Surrogate-model predictions

Crystal  Theory  Remark  Work of separation [J/m²]
monoclinic Nb2Se3(10-1)/scheelite-type calcium tungstate (001) junction  ML-r2SCAN+rVV10  this method failed a lab check: work of separation  0.41
tetragonal Nb5Ge3(110)/t-HfO2(100) junction  ML-r2SCAN+rVV10  this method failed a lab check: work of separation  2.2
cubic scandium trialuminide (110)/cubic YPd3(110) junction  ML-r2SCAN+rVV10  -  4.4
cubic tantalum carbide (100)/fcc copper(111) junction  ML-r2SCAN+rVV10  -  2.4
tetragonal CoPt(001)/L12 trinickel silicide (110) junction  ML-r2SCAN+rVV10  -  4.34
tetragonal molybdenum disilicide (101)/cubic lanthanum(100) junction  ML-r2SCAN+rVV10  -  3.07
cubic zirconium dodecaboride (110)/cubic cobalt disilicide (110) junction  ML-r2SCAN+rVV10  -  3.97
P63/mmc Ta2AlC(0001) on Fd-3m YRh2(111)  ML-r2SCAN+rVV10  -  4.13
pyrite-type palladium diantimonide (110)/trigonal titanium ditelluride (0001) junction  ML-r2SCAN+rVV10  -  0.66
hexagonal cadmium(10-11)/hexagonal aluminum diboride (0001) junction  ML-r2SCAN+rVV10  -  1.45
cubic SrTl(110)/cubic strontium zirconate (110) junction  ML-r2SCAN+rVV10  this method failed a lab check: work of separation  1.44
tetragonal barium orthoplumbate (110)/cubic boron nitride (110) junction  ML-r2SCAN+rVV10  -  1.77
tetragonal pentatantalum trisilicide (110)/bcc chromium(110) junction  ML-r2SCAN+rVV10  -  4.08
cubic YPd3(110)/hexagonal beryllium(0001) junction  ML-r2SCAN+rVV10  -  3.66
rhombohedral PdCoO2(0001)/face-centered cubic gold(111) junction  ML-r2SCAN+rVV10  -  3.63
R-3m Sb(0001) on R-3m Bi2GeTe4(0001)  ML-r2SCAN+rVV10  this method failed a lab check: work of separation  0.37